Rough figures, taken from calculations and perturbed at random

[approximate HSE06 hybrid DFT] hexagonal La2O3 (P-3m1, trigonal), Si–Ge complex (Si_La–Ge_La): pairing energy (energy released on pairing) for Ge_La^{+} + Si_La^{+} → (Ge_La–Si_La)^{2+} = -0.46 eV
[approximate HSE06 hybrid DFT] sinoite (Si2N2O), H–vacancy complex (H_i–V_O) (remark: the atom fills the vacancy): pairing energy (energy released on pairing) for V_O^{0} + H_i^{+} → (V_O–H_i)^{+} = 0.22 eV
[approximate HSE06 hybrid DFT] diamond-cubic Ge, C–Bi complex (C_Ge–Bi_Ge): pairing energy (energy released on pairing) for n-type limit, E_F = E_c = 0.61 eV
[approximate HSE06 hybrid DFT] bixbyite In2O3 (Ia-3), N on O's site next to a vacancy of O: pairing energy (energy released on pairing) for N_O^{-} + V_O^{2+} → (N_O–V_O)^{+} = 1.02 eV
[approximate HSE06 hybrid DFT] cubic MgO (Fm-3m, cubic), interstitial Hf diffusion, rock-salt, 4+ charge state (remark: 1 of the search's elastic bands or relaxations gave no result, which could hide a lower path; r2SCAN's barrier changed by +1.18 eV from the smaller supercell to the larger, so it may not be converged in the cell's size; In r2SCAN another form that isn't compact lies up to 0.4 eV below the one that the barrier counts from): energy barrier for three-dimensional migration = 3.38 eV
[approximate HSE06 hybrid DFT] ZB GaAs, vacancy–Ga complex (V_As–Ga_As) (remark: Ga_As–v_As(-3) can rearrange into a lower defect; Ga_As–v_As can rearrange into a lower defect; v_As can rearrange into a lower defect): pairing energy (energy released on pairing) for Ga_As^{2-} + V_As^{-} → (Ga_As–V_As)^{3-} = -0.17 eV
[approximate HSE06 hybrid DFT] hexagonal BN, Be–B complex (Be_B–B_N) (remark: B_N–Be_B(+3) may not be converged; B_N(+1) may not be converged): pairing energy (energy released on pairing) for B_N^{+} + Be_B^{0} + 2 h⁺ → (B_N–Be_B)^{3+} = 6 eV
[approximate HSE06 hybrid DFT] 4H-SiC, Si-site vacancy complexed with vanadium at the Si position (remark: vanadium_Si–v_Si can rearrange into a lower defect; v_Si can rearrange into a lower defect): pairing energy (energy released on pairing) for vanadium_Si^{0} + V_Si^{-} → (vanadium_Si–V_Si)^{-} = 1.12 eV
[approximate HSE06 hybrid DFT] zinc-blende SiGe (F-43m), P on Ge's site next to interstitial O, an ordered alloy: pairing energy (energy released on pairing) for neutral defects = 0.36 eV
[approximate HSE06 hybrid DFT] wurtzite GaN (P63mc, hexagonal), Sn–C complex (Sn_Ga–C_Ga): pairing energy (energy released on pairing) for neutral defects = 1.29 eV
[approximate HSE06 hybrid DFT] diamond cubic Si (Fd-3m, cubic), Se-vacancy complex (V_Si–Se_Si): pairing energy (energy released on pairing) for Se_Si^{0} + V_Si^{-} → (Se_Si–V_Si)^{-} = 2.51 eV
[approximate HSE06 hybrid DFT] 2H-WSe2 (P63/mmc, hexagonal), Re–O complex (Re_W–O_Se) (remark: the donor level of Re_W is probably too deep): pairing energy (energy released on pairing) for neutral defects = 0 eV
[approximate HSE06 hybrid DFT] HfZrO4 (Pc), Sc on Hf's site next to Si on Hf's site, an ordered alloy (remark: the host may rearrange around Sc_Hf–Si_Hf(+1)): pairing energy (energy released on pairing) for Sc_Hf^{0} + Si_Hf^{+} → (Sc_Hf–Si_Hf)^{+} = -0.34 eV
[approximate r2SCAN meta-GGA] hexagonal Si3N4 (P63/m, hexagonal), interstitial Ar diffusion, β-phase, neutral charge state: migration barrier along [0 0 1] = 0.3 eV
[approximate HSE06 hybrid DFT] alpha-Al2O3, vacancy–Y complex (V_O–Y_Al): pairing energy (energy released on pairing) for Y_Al^{0} + V_O^{0} → (Y_Al–V_O)^{0} = 0.56 eV
[approximate HSE06 hybrid DFT] ZrSiO4 (I41/amd), Al on Si's site next to La on Zr's site (remark: Al_Si–La_Zr(+2) can rearrange into a lower defect; the host may rearrange around Al_Si–La_Zr(+2)): pairing energy (energy released on pairing) for Al_Si^{+} + La_Zr^{+} → (Al_Si–La_Zr)^{2+} = 0.23 eV